Estimated by a model fitted to DFT

An In substitutional on Zn complexed with a Re substitutional on Zn in wurtzite zinc(II) oxide in P6_3mc was studied in estimated HSE06 (remark: shallow levels aren't counted), where its (+3/+2) triple donor level above the valence band equals 1.52 eV.
Within estimated HSE06, C on O's site next to Fe on Hf's site in monoclinic HfO2 in P21/c (remark: shallow levels aren't counted) is found to have a (+4/+2) transition level above the valence band of 2.23 eV.